# A fitted model's guesses (not calculations)

Al3 B28 in C2/m / ML-r2SCAN / rms Fermi velocity 4.3 ×10⁵ m/s
Co1 Pd1 Se4 in P2₁/c / ML-r2SCAN / rms Fermi velocity 3.4 ×10⁵ m/s
TiNb6Ru5 in P-3 / ML-r2SCAN / rms Fermi velocity 3.2 ×10⁵ m/s
Ni3 Pt2 Zn4 in C2/m / ML-r2SCAN / rms Fermi velocity 5.2 ×10⁵ m/s
Al1 Fe2 Rh2 in R3̄m / ML-r2SCAN / rms Fermi velocity 5.8 ×10⁵ m/s
Ba1 Ge2 In1 in P6₃/mmc / ML-r2SCAN / rms Fermi velocity 5.9 ×10⁵ m/s
La2 Rh1 Zn3 in Pmm2 / ML-r2SCAN / rms Fermi velocity 4.1 ×10⁵ m/s
Cu8Sn4Sb3P in P21/c / ML-r2SCAN / rms Fermi velocity 7.7 ×10⁵ m/s